| compound | symmetry | system | functional | remark | result |
|---|---|---|---|---|---|
| La₂GaPd₃Sn₄ | P4̄m2 | - | ML-DFT-r2SCAN | - | formation energy -0.79 eV per atom |
| Ca₂MnO₄ | I4₁/acd | calcium hopping between interstitial positions, ion charge: 2, path: the easiest | ML-r2SCAN+U on a learned potential's paths | - | migration barrier 0.42 eV |
| BaRhTe₃ (100) surface | P2₁/m | - | ML-r2SCAN+rVV10 | - | work function 4.43 eV |
| Ge₂₃Ti₁₁Se₆₆ glass | - | - | ML-r2SCAN+D3 | a learned potential made the glass | formation energy -0.32 eV/atom |